{"compound": "Zr3Ir on top of a-ZrO2, with 7 interfacial O atoms per nm²", "method": "ML-DFT (r2SCAN)", "remark": "a learned potential made the glass", "unrelaxed Wad [J/m²]": 3.60}
{"compound": "crystalline Ti3Ta on top of a-HfO2, with 7 interfacial O atoms per nm²", "method": "ML-DFT (r2SCAN)", "remark": "a learned potential made the glass", "unrelaxed Wad [J/m²]": 3.45}
{"compound": "Ru3Bi on top of a-ZrO2", "method": "ML-DFT (r2SCAN)", "remark": "a learned potential made the glass", "unrelaxed Wad [J/m²]": 0.21}
{"compound": "crystalline Mo3ZrN4 on amorphous ZrO2 with 2 O/nm² between them", "method": "ML-DFT (r2SCAN)", "remark": "a learned potential made the glass", "unrelaxed Wad [J/m²]": 3.83}
{"compound": "Co3Cr on top of a-ZrO2", "method": "ML-DFT (r2SCAN)", "remark": "a learned potential made the glass", "unrelaxed Wad [J/m²]": 2.33}
{"compound": "crystalline Pt3Hf on top of a-HfO2, with 2 interfacial O atoms per nm²", "method": "ML-DFT (r2SCAN)", "remark": "a learned potential made the glass", "unrelaxed Wad [J/m²]": 3.76}
{"compound": "AlNb on amorphous HfO2", "method": "ML-DFT (r2SCAN)", "remark": "a learned potential made the glass", "unrelaxed Wad [J/m²]": 2.15}
{"compound": "MnMo on top of a-Al2O3", "method": "ML-DFT (r2SCAN)", "remark": "a learned potential made the glass", "unrelaxed Wad [J/m²]": 2.36}
{"compound": "LaNb on amorphous HfSiO4", "method": "ML-DFT (r2SCAN)", "remark": "a learned potential made the glass", "unrelaxed Wad [J/m²]": 2.30}
{"compound": "Tc3Mo on top of a-Al2O3, with 7 interfacial O atoms per nm²", "method": "ML-DFT (r2SCAN)", "remark": "a learned potential made the glass", "unrelaxed Wad [J/m²]": 1.99}
{"compound": "crystalline TiAlC2 on top of a-Al2O3", "method": "ML-DFT (r2SCAN)", "remark": "a learned potential made the glass", "unrelaxed Wad [J/m²]": 3.00}
{"compound": "Si3Pd on amorphous ZrO2", "method": "ML-DFT (r2SCAN)", "remark": "a learned potential made the glass", "unrelaxed Wad [J/m²]": 1.98}
{"compound": "Sb3Au on top of a-HfO2", "method": "ML-DFT (r2SCAN)", "remark": "a learned potential made the glass", "unrelaxed Wad [J/m²]": 0.37}
{"compound": "Al3Sb on top of a-HfO2", "method": "ML-DFT (r2SCAN)", "remark": "a learned potential made the glass", "unrelaxed Wad [J/m²]": 1.81}
{"compound": "CoPt on top of a-HfO2, with 7 interfacial O atoms per nm²", "method": "ML-DFT (r2SCAN)", "remark": "a learned potential made the glass", "unrelaxed Wad [J/m²]": 2.48}
{"compound": "largely disordered LuW on top of a-Al2O3", "method": "ML-DFT (r2SCAN)", "remark": "a learned potential made the glass", "unrelaxed Wad [J/m²]": 4.36}